* ZrTa4TiGe8 in I4/mmm: ML-r2SCAN Poisson's ratio σ 0.23
* tetragonal Cs2 Mn1 Si1 Te4 in I$\bar{4}$2m: ML-r2SCAN+rVV10 Poisson's ratio σ 0.28
* tetragonal Fe1 In3 in P4$_2$/mnm: ML-r2SCAN Poisson's ratio σ 0.24
* SrCa2Mo3O9 in P21: ML-r2SCAN+U Poisson's ratio σ 0.29
* trigonal Fe8 Ge4 P4 Sc1 Y3 in P31m: ML-r2SCAN Poisson's ratio σ 0.25
* hexagonal C3 Hf2 Nb1 in P6$_3$/mmc: ML-r2SCAN Poisson's ratio σ 0.21
* Sc6SbAs5 in C2/m: ML-r2SCAN Poisson's ratio σ 0.24
* monoclinic Au4 Ir2 La3 in C2/m: ML-r2SCAN Poisson's ratio σ 0.39
* monoclinic Ba2 Cu1 O6 W1 in C2: ML-r2SCAN+U Poisson's ratio σ 0.30
* Mg4Zr4Sc4InGe3 in P4mm: ML-r2SCAN Poisson's ratio σ 0.25
* orthorhombic In2 Mg1 O6 Te1 in Pmmn: ML-r2SCAN Poisson's ratio σ 0.31
* tetragonal Ni1 Rh1 S6 Se1 in P4$_2$nm: ML-r2SCAN+U Poisson's ratio σ 0.28
* tetragonal La1 P2 Pd5 Sn1 in P4/mmm: ML-r2SCAN Poisson's ratio σ 0.37
* monoclinic ZrH$_4$C$_4$O$_4$ in C2: ML-r2SCAN Poisson's ratio σ 0.30
* orthorhombic Hf1 P1 Ti2 in Cmcm: ML-r2SCAN Poisson's ratio σ 0.26
* cubic Pd1 Rh3 Zr1 in Pm$\bar{3}$m: ML-r2SCAN Poisson's ratio σ 0.29